Ba2AgO3 [Cmcm] / ML-DFT-r2SCAN (remark: without LO-TO splitting) / maximum zone-center phonon frequency (no LO-TO splitting): 514 cm⁻¹
LaGeF7 [P21/c, no. 14] / ML-DFT-r2SCAN (remark: without LO-TO splitting) / maximum zone-center phonon frequency (no LO-TO splitting): 665 cm⁻¹
Bi4Te5S [P4/mmm] / ML-DFT-r2SCAN (remark: without LO-TO splitting) / maximum zone-center phonon frequency (no LO-TO splitting): 193 cm⁻¹
Sr2UGe2O7 [P21212, no. 18] / ML-r2SCAN+U (remark: without LO-TO splitting) / maximum zone-center phonon frequency (no LO-TO splitting): 817 cm⁻¹
K3Na3SiS5 [P-1, no. 2] / ML-r2SCAN+rVV10 (remark: without LO-TO splitting) / maximum zone-center phonon frequency (no LO-TO splitting): 515 cm⁻¹
AgZn2(BO3)Br2 [R32, no. 155] / ML-DFT-r2SCAN (remark: without LO-TO splitting) / maximum zone-center phonon frequency (no LO-TO splitting): 1295 cm⁻¹
Cu2FeSiS4 [I-42m, no. 121] / ML-DFT-r2SCAN (remark: without LO-TO splitting) / maximum zone-center phonon frequency (no LO-TO splitting): 488 cm⁻¹
lead bismuth oxide (Pb5Bi2O2) [Ima2, no. 46] / ML-DFT-r2SCAN (remark: without LO-TO splitting) / maximum zone-center phonon frequency (no LO-TO splitting): 403 cm⁻¹
Pd-In compound PdIn2 [I4/mcm, no. 140] / ML-DFT-r2SCAN (remark: without LO-TO splitting) / maximum zone-center phonon frequency (no LO-TO splitting): 178 cm⁻¹
MgHf(AsO4)2 [I-4m2, no. 119] / ML-r2SCAN+U (remark: without LO-TO splitting) / maximum zone-center phonon frequency (no LO-TO splitting): 938 cm⁻¹
Tl2MgGaF7 [Imm2] / ML-DFT-r2SCAN (remark: without LO-TO splitting) / maximum zone-center phonon frequency (no LO-TO splitting): 568 cm⁻¹
yttrium iridium oxide (Y2IrO5) [P-4m2, no. 115] / ML-DFT-r2SCAN (remark: without LO-TO splitting) / maximum zone-center phonon frequency (no LO-TO splitting): 709 cm⁻¹
Mo2Se3S [P3m1, no. 156] / ML-r2SCAN+rVV10 (remark: without LO-TO splitting) / maximum zone-center phonon frequency (no LO-TO splitting): 431 cm⁻¹
Mn4V4Co4Si3Sn [Pm, no. 6] / ML-DFT-r2SCAN (remark: without LO-TO splitting) / maximum zone-center phonon frequency (no LO-TO splitting): 377 cm⁻¹
bismuth oxide (Bi8O13) [P1, no. 1] / ML-DFT-r2SCAN (remark: without LO-TO splitting) / maximum zone-center phonon frequency (no LO-TO splitting): 663 cm⁻¹
Sn2TiO6 [P42/mnm] / ML-DFT-HSE06 (remark: without LO-TO splitting) / maximum zone-center phonon frequency (no LO-TO splitting): 795 cm⁻¹
sodium lead gold fluoride (Na3Pb2AuF10) [P-1, no. 2] / ML-DFT-r2SCAN (remark: without LO-TO splitting) / maximum zone-center phonon frequency (no LO-TO splitting): 491 cm⁻¹
K4NiPtC4 [P-3m1] / ML-DFT-r2SCAN (remark: without LO-TO splitting) / maximum zone-center phonon frequency (no LO-TO splitting): 1939 cm⁻¹
LiInMo2O8 [P21/c] / ML-DFT-HSE06 (remark: without LO-TO splitting) / maximum zone-center phonon frequency (no LO-TO splitting): 976 cm⁻¹
Mg3Tl4SeS8 [C2/c, no. 15] / ML-DFT-r2SCAN (remark: without LO-TO splitting) / maximum zone-center phonon frequency (no LO-TO splitting): 312 cm⁻¹
Zn2AlSe2N [Cmc21, no. 36] / ML-r2SCANh (remark: without LO-TO splitting) / maximum zone-center phonon frequency (no LO-TO splitting): 655 cm⁻¹
LaSiBO5 [P31, no. 144] / ML-DFT-r2SCAN (remark: without LO-TO splitting) / maximum zone-center phonon frequency (no LO-TO splitting): 1158 cm⁻¹
Ca2Pt3O8 [C2/m] / ML-r2SCAN+U (remark: without LO-TO splitting) / maximum zone-center phonon frequency (no LO-TO splitting): 643 cm⁻¹
manganese lanthanum titanium oxide (MnLa2Ti4O12) [I4/mmm, no. 139] / ML-DFT-HSE06 (remark: without LO-TO splitting) / maximum zone-center phonon frequency (no LO-TO splitting): 823 cm⁻¹